Machine-learning estimates for materials that may not exist (not simulated directly)

## monoclinic Sc4Ca4O11 [Pm]
ML-DFT-r2SCAN results
effective mass of holes: 2.9 mₑ

## trigonal Ga2Sr2O2Se3 [P-3m1], T/K = 300
ML-r2SCAN+rVV10 results
lattice thermal conductivity κ_pure of isotopically pure material: 6 W/mK

## stack with a mixed oxide of uranium (75%) and aluminum (25%) between amorphous SiO2 and amorphous HfO2
ML-DFT-r2SCAN results
remark: a learned potential made the glass; this method failed a lab check; the HfO2 is largely crystalline
V_t shift: -0.12 V

## (010) monoclinic Ti3Sc3MgCaN8 surface [P2/c]
ML-DFT-r2SCAN results
work function Φ: 2.4 eV

## Ba40Sn3P8Pb21 [P63/mcm]
ML-DFT-r2SCAN results
ω_p: 0.8 eV

## tetragonal TaAs(001)/cubic GaP(100) contact
ML-r2SCAN+rVV10 with HSE06 band edges results
remark: this method failed a lab check
Schottky barrier height for electrons: 1.6 eV

## Ba0.5Ca0.5ZrO3/SrSnO3, pseudomorphic on LaInO3(001)
an ML model of a dielectric-dependent hybrid+SOC results
remark: this method failed a lab check
valence band step from SrSnO3 to Ba0.5Ca0.5ZrO3: 0.1 eV

## tetragonal RuBaLi2Si [P4/nmm]
ML-DFT-r2SCAN results
estimated E_g: 0.0 eV